# Learned estimates of DFT results for possibly hypothetical materials (not simulated directly)

At the ML-DFT (r2SCAN) level, O₅SSr₂ (C2/m, monoclinic) (remark: without LO-TO splitting) shows a maximum zone-center phonon frequency (no LO-TO splitting) of 1129 cm^-1.
At the ML-r2SCAN+U level, CuLiMn₃NiO₈ (P2₁3, cubic) (remark: without LO-TO splitting) shows a maximum zone-center phonon frequency (no LO-TO splitting) of 662 cm^-1.
At the ML-DFT (r2SCAN) level, Ca₆ClRu₅ (C2/m, monoclinic) (remark: without LO-TO splitting) shows a maximum zone-center phonon frequency (no LO-TO splitting) of 312 cm^-1.
According to ML-DFT (r2SCAN), USi2Ag2Ru2Pt10 (Amm2) (remark: without LO-TO splitting) has a maximum zone-center phonon frequency (no LO-TO splitting) of 379 cm^-1.
According to ML-DFT (r2SCAN), Cu₃F₃O₄Sb (R3, rhombohedral) (remark: without LO-TO splitting) has a maximum zone-center phonon frequency (no LO-TO splitting) of 746 cm^-1.
According to ML-r2SCAN+U, BiFeO3 (P4mm) (remark: without LO-TO splitting) has a maximum zone-center phonon frequency (no LO-TO splitting) of 655 cm^-1.
At the ML-DFT (r2SCAN) level, LiSiC2 (I-4m2) (remark: without LO-TO splitting) shows a maximum zone-center phonon frequency (no LO-TO splitting) of 1455 cm^-1.
According to ML-DFT (r2SCAN), lanthanum tantalate (C2/c, monoclinic) (remark: without LO-TO splitting) has a maximum zone-center phonon frequency (no LO-TO splitting) of 811 cm^-1.
At the ML-r2SCAN+rVV10 level, Bi₂Ge₃Se₁₃Sn₇ (F4̄3m, cubic) (remark: without LO-TO splitting) shows a maximum zone-center phonon frequency (no LO-TO splitting) of 198 cm^-1.
According to ML-DFT (r2SCAN), dysprosium(III) selenide (I4cm, tetragonal) (remark: without LO-TO splitting) has a maximum zone-center phonon frequency (no LO-TO splitting) of 200 cm^-1.
At the ML-r2SCAN+rVV10 level, Cl₄I₂Ni₃ (P3̄1m, trigonal) (remark: without LO-TO splitting) shows a maximum zone-center phonon frequency (no LO-TO splitting) of 274 cm^-1.
At the ML-r2SCAN+U level, cubic double perovskite strontium nickel molybdate (remark: without LO-TO splitting) shows a maximum zone-center phonon frequency (no LO-TO splitting) of 842 cm^-1.
According to ML-r2SCAN0, B2W3O12 (Ia-3d) (remark: without LO-TO splitting) has a maximum zone-center phonon frequency (no LO-TO splitting) of 1294 cm^-1.
According to ML-r2SCAN+rVV10, KBa4Bi3O (I4/mcm) (remark: without LO-TO splitting) has a maximum zone-center phonon frequency (no LO-TO splitting) of 292 cm^-1.
According to ML-DFT (r2SCAN), BeCu₂MnS₄ (I4̄2m, tetragonal) (remark: without LO-TO splitting) has a maximum zone-center phonon frequency (no LO-TO splitting) of 480 cm^-1.
According to ML-r2SCAN+rVV10, NaSb2HO4 (P21) (remark: without LO-TO splitting) has a maximum zone-center phonon frequency (no LO-TO splitting) of 2979 cm^-1.
According to ML-DFT (r2SCAN), Cs₂CuF₆Rb (Fm3̄m, cubic) (remark: without LO-TO splitting) has a maximum zone-center phonon frequency (no LO-TO splitting) of 504 cm^-1.
According to ML-DFT (r2SCAN), La2GeO4(CN2) (P-1) (remark: without LO-TO splitting) has a maximum zone-center phonon frequency (no LO-TO splitting) of 2120 cm^-1.
According to ML-r2SCAN+U, BiMg₄O₁₀Tm (C2/m, monoclinic) (remark: without LO-TO splitting) has a maximum zone-center phonon frequency (no LO-TO splitting) of 789 cm^-1.
At the ML-DFT (r2SCAN) level, KLa3F10 (Fm-3m) (remark: without LO-TO splitting) shows a maximum zone-center phonon frequency (no LO-TO splitting) of 443 cm^-1.
At the ML-r2SCAN+U level, Fe₂NdO₅Ra (Pmma, orthorhombic) (remark: without LO-TO splitting) shows a maximum zone-center phonon frequency (no LO-TO splitting) of 639 cm^-1.
According to ML-DFT (r2SCAN), Ba₂C₄N₂Sr (P2₁/c, monoclinic) (remark: without LO-TO splitting) has a maximum zone-center phonon frequency (no LO-TO splitting) of 1967 cm^-1.
At the ML-PBEsol+U level, Ba₂CoO₆Te (P2₁/c, monoclinic) (remark: without LO-TO splitting) shows a maximum zone-center phonon frequency (no LO-TO splitting) of 711 cm^-1.
At the ML-DFT (r2SCAN) level, Pt3Pd (Pm-3m) (remark: without LO-TO splitting) shows a maximum zone-center phonon frequency (no LO-TO splitting) of 192 cm^-1.